Estimates, from a fitted model

Each compound, then its ML-estimated Debye temperature [K]
NaHgF₃(H₂S)₂ is 210
Mg₄In₃Se is 240
AlAs₀.₅Ce₀.₅ is 310
O₆SnSr₂Y is 470
In2ZnMnO6 is 420
Cu₇Sb₁₀Br₈O₁₈ is 210
TbCd₂Cu is 230
PrFe₂ is 240
CaBe2Sb2 [P-3m1] is 320
LaCr₂Cu₂Se₂O₄ is 300
CrGeS₃ is 290
TiBi is 220
SrCo₁.₁Ni₀.₉As₂ is 250
tetragonal CaAs₂Pt₂ [I4/mmm] is 210
Os1.76Fe0.24CrSb is 280
Co₂MnSi₀.₁Ga₀.₉ is 400
CeOs₄Ge₁₂ is 340
RbHoZr₃O₈ is 460
hexagonal Ta₀.₂₅Nb₀.₇₅PbSe₂ [P6̄m2] is 160
SrSiP is 350
CeCu2Si1.5Ge0.5 is 350
MgGaCu is 350
RbMnC₃N₃O is 250
ZrSiGe is 480
FeRhBr is 200
SrTiHf is 190
AlPt2Br is 170
SrNi [Pnma] is 200
TbAl₄Si₂Ni is 470
Ba2FeMnO6 is 400
Ni₅.₇₆Pt₀.₂₄W₆C is 400
Ca₃(B₃Ru₄)₂ is 410